Nb3V3PdC2 (P-3m1) was studied in ML-DFT-r2SCAN, where its mean sound speed equals 4.00 km/s.